Machine-learning estimates, not calculations

estimated HSE06 gives the nearest-neighbour pair of the Zn_Al substitutional defect and Re on the Al sublattice in θ-Al2O3 in C2/m a complex binding energy for total charge -2 of -0.4 eV.